Estimates for ideal, clean interfaces

[ML-r2SCAN+rVV10] IrO₂ (110) (P4₂/mnm) on CrB₄ (100) (Pnnm): ideal work of separation = 3.83 J/m^2
[ML-r2SCAN+rVV10] Ca (001) deposited on Hf-ended SrHfO₃ (101) (orthorhombic perovskite type) (remark: this method failed a lab check: a work of adhesion's change between two substrates): ideal work of separation = 1.15 J/m^2
[ML-r2SCAN+rVV10] Pm-3m TmMg(110) on Amm2 BaTiO3(100) (remark: this method failed a lab check: work of separation): ideal work of separation = 2.66 J/m^2
[ML-r2SCAN+rVV10] Pt (100) (Fm3̄m) on Tm (0001) (P6₃/mmc): ideal work of separation = 5.77 J/m^2
[ML-r2SCAN+rVV10] Ru (0001) (P6₃/mmc) on Si₂N₂O (110) (Cmc2₁) (remark: this method failed a lab check: work of separation): ideal work of separation = 2.38 J/m^2
[ML-r2SCAN+rVV10] ErMg (110) (Pm3̄m) on Si₂N₂O (110) (Cmc2₁) (remark: this method failed a lab check: work of separation): ideal work of separation = 2.95 J/m^2
[ML-r2SCAN+rVV10] Ta₂C (0001) (P3̄m1) on W₂C (010) (Pbcn): ideal work of separation = 5.68 J/m^2
[ML-r2SCAN+rVV10] In (101) deposited on Y-ended YB₂ (0001) (aluminium diboride type) (remark: this method has passed no lab check, and failed one on pairs that react): ideal work of separation = 2.13 J/m^2
[ML-r2SCAN+rVV10] BaCu₂Se₂ (001) (Pnma) on ZnGeO₃ (0001) (R3̄): ideal work of separation = 0.97 J/m^2
[ML-r2SCAN+rVV10] CaAgAs (101̄0) (P6̄2m) on ScAlO₃ (110) (Pnma): ideal work of separation = 1.17 J/m^2
[ML-r2SCAN+rVV10] C2/m Ni3Sn4(100) on F-43m AlP(100) (remark: this method failed a lab check: work of separation): ideal work of separation = 2.28 J/m^2
[ML-r2SCAN+rVV10] YPt₂ (100) (Fd3̄m) on CaWO₄ (001) (I4₁/a) (remark: this method failed a lab check: work of separation): ideal work of separation = 1.39 J/m^2
[ML-r2SCAN+rVV10] Ti₅Se₄ (100) (I4/m) on Li (110) (Im3̄m): ideal work of separation = 1.07 J/m^2
[ML-r2SCAN+rVV10] Cs₂TeBr₆ (100) (Fm3̄m) on SrO₂ (001) (I4/mmm): ideal work of separation = 0.17 J/m^2
[ML-r2SCAN+rVV10] Nb₅Si₃ (110) (I4/mcm) on YB₂ (101̄1) (P6/mmm): ideal work of separation = 3.16 J/m^2
[ML-r2SCAN+rVV10] Cmcm Pd3Te2(010) on P-4m2 Si3Ge(112) [diamond structure (110)] (remark: this method failed a lab check: work of separation): ideal work of separation = 1.88 J/m^2